ML estimates for known or invented materials.

formula	symmetry	functional	electronic permittivity
La₆WO₁₂	No. 148	ML-r2SCAN meta-GGA	4.37